ML estimates for materials that may not exist:

Y5Si3C (P63/mcm); ML-r2SCAN+rVV10; formation energy per atom -0.7 eV atom⁻¹